ML estimates for known or invented materials.

According to ML-r2SCAN meta-GGA, Sr3As6O6N8 [P-3] has an electron Fröhlich parameter αe of 2.69.
At the ML-r2SCAN meta-GGA level, CaPb2Au3F15 [C2/m] shows an electron Fröhlich parameter αe of 10.2.
At the ML-r2SCAN+rVV10 and r2SCAN level, Cs6Na4Sr3H17 [P21] shows an electron Fröhlich parameter αe of 3.31.
According to ML-r2SCAN+rVV10 and r2SCAN, BiFeSe3 [Ama2] has an electron Fröhlich parameter αe of 1.15.
According to ML-r2SCAN meta-GGA, Rb2Er2Mo4Cl2O15 [P-1] has an electron Fröhlich parameter αe of 8.9.
At the ML-r2SCAN+rVV10 and r2SCAN level, Ba7P3Br2N [P1] shows an electron Fröhlich parameter αe of 1.98.
At the ML-r2SCAN meta-GGA level, Ta2Ag2TeMoO12 [P-31c] shows an electron Fröhlich parameter αe of 2.86.
According to ML-r2SCAN meta-GGA, MgLa2SeO6 [C2/c] has an electron Fröhlich parameter αe of 3.04.
At the ML-r2SCAN+rVV10 and r2SCAN level, K(H3PO4)(HSO4) [P21] shows an electron Fröhlich parameter αe of 3.17.
At the ML-r2SCAN+rVV10 and r2SCAN level, HfOsIrAl [F-43m] shows an electron Fröhlich parameter αe of 0.116.
At the ML-r2SCAN meta-GGA level, AgZnBiF6 [P-31c] shows an electron Fröhlich parameter αe of 5.3.
According to ML-r2SCAN+rVV10 and r2SCAN, SrAgRhSe3 [P21/m] has an electron Fröhlich parameter αe of 0.59.
According to ML-r2SCAN meta-GGA, CaGeSiO5 [C2/c] has an electron Fröhlich parameter αe of 2.07.
According to ML-r2SCAN meta-GGA, RbCa2DySe4 [P21/m] has an electron Fröhlich parameter αe of 1.90.
At the ML-r2SCAN meta-GGA level, C14H18N2O3S [P-1] shows an electron Fröhlich parameter αe of 4.6.
At the ML-r2SCAN meta-GGA level, NaSr2(CN2)I3 [Fd-3m] shows an electron Fröhlich parameter αe of 2.96.